Approximate values from a learned model for real and hypothetical materials (not simulated directly):

Compound; Space group; System; Method; Remark; Result
P4/mmm Sr₂Nb₅O₉(001) contact to R-3m CuAlO₂(01-12); -; -; ML-r2SCAN+rVV10 with HSE06 band edges; this method failed a lab check; E_c − E_F at the interface 1.28 eV
film of Sc(0001) on Ta₂O₅(100) (B-type pentoxide type); -; -; ML-r2SCAN+rVV10 with HSE06 band edges; -; E_c − E_F at the interface 0.64 eV
ErSi on GaN(000-1); -; -; ML-r2SCAN; -; interfacial energy per unit area (γ_int) 0.44 J/m2
amorphous Zn70Sn18In6W6 oxide; -; -; ML-r2SCAN+rVV10; a learned potential made the glass; tensile modulus 100 GPa
ML GeS/Pt(111); -; -; ML-r2SCAN+rVV10 with HSE06 band edges; this method failed a lab check; E_c − E_F at the interface 1.17 eV
TmWRh₂; Pnma; (103) surface; ML-r2SCAN; -; surface formation energy 2.11 J/m2
ML α-In₂Se₃ (tetrahedral In down)/Nb(110); -; -; ML-r2SCAN+rVV10; -; unrelaxed interfacial cleavage energy 5.50 J/m2
ordered Ca₂Si₀.₅Ge₀.₅Se₄; P-1; (-311) surface, from the bulk band edges; ML-r2SCAN+rVV10; -; ionization potential (IP) 5.60 eV
Ta₃B; Cmcm; -; ML-r2SCAN; -; resistivity ρ at 300 K 24.3 μΩ cm
SrZrO3/KTaO3 on SrHf0.5Ge0.5O3(001); -; -; an ML model of a dielectric-dependent hybrid + SOC; this method failed a lab check; CBM of KTaO₃ relative to SrZrO₃ -1.87 eV
Fm-3m SrCl2(110) on P42/mnm ZnF2(110); -; -; ML-r2SCAN+rVV10 with HSE06 band edges; -; VBM of SrCl₂ relative to ZnF₂ 1.77 eV
Zr₆Zn₅Al; Immm; -; ML-r2SCAN; -; G-modulus 42.3 GPa
K₃PaSe₈; I-42m; -; ML-r2SCAN+rVV10; -; effective mass (holes) 1.21 m_e
Ti₂Mn₁₅Cd₂GaPd₄; I4mm; (001) surface; ML-r2SCAN; -; vacuum work function 4.02 eV
K₂MgSnTe₂Se₂; Fmm2; -; ML-r2SCAN+rVV10; -; E_f -1.01 eV per atom
La₃NaFe₈; R3m; neutral La vacancy (V_La), La-rich; ML-r2SCAN; -; ΔE_f 1.43 eV
Ba₂NbN₃; Cmce; 300 K; ML-r2SCAN; -; isotopically pure lattice thermal conductivity 1.75 W/m·K
FeCo₂Ga/GaN(10-10); -; -; ML-r2SCAN; -; interfacial energy per unit area (γ_int) 2.78 J/m2
CoMnSbSeS₃; Cmc2₁; (001) surface; ML-r2SCAN+rVV10; -; surface formation energy 0.41 J/m2
amorphous Al₀.₈₄La₀.₁₆O₁.₁₉N₀.₂₁; -; -; ML-r2SCAN+rVV10; a learned potential made the glass; tensile modulus 137 GPa
BeZr₆Cl₁₂; R-3; -; ML-r2SCAN+rVV10; -; predicted E_gap 1.12 eV
SrCdHf₂O₆; Pmc2₁; -; ML-r2SCAN; -; effective mass (holes) 3.4 m_e
CaMgBiI; P3m1; -; ML-r2SCAN+rVV10; -; effective mass (holes) 0.67 m_e
Pnma SrCaGe(001)/P6₃/mmc InBO₃(0001) heterostructure; -; -; ML-r2SCAN+rVV10 with HSE06 band edges; -; VBM of SrCaGe relative to InBO₃ 3.99 eV
Al₃CrPt₇; P31m; (11-22) surface; ML-r2SCAN; -; surface formation energy 1.80 J/m2
MgSiP2; Pna21; Ni on Mg's site; ML-r2SCAN with HSE06 band edges; further charges may be stable; E(0/1-) - E_VBM 1.46 eV
Pt (platinum); P6₃/mmc; La in dilute solid solution; ML-r2SCAN; -; solution energy E_sol (elemental solute reference) -2.64 eV
Ag3AsSe4; I-42m; (101) surface, from the bulk band edges; ML-r2SCAN; -; ionization potential (IP) 5.30 eV
Li5Nb7S14; C2/c; (010) surface; ML-RPBE; -; N adsorption energy (RPBE) 0.39 eV
In2Si; C2/m; -; ML-r2SCAN; -; E_f 0.09 eV per atom
I4/mcm Ta₂Ni(211) contact to Pmc2₁ ScGaN₂(010) [wurtzite (10-10)]; -; -; ML-r2SCAN+rVV10 with HSE06 band edges; this method failed a lab check; E_c − E_F at the interface 1.20 eV
HgBr₂ (mercuric bromide); P4₂/nmc; (113) surface; ML-r2SCAN+rVV10; -; surface formation energy 0.18 J/m2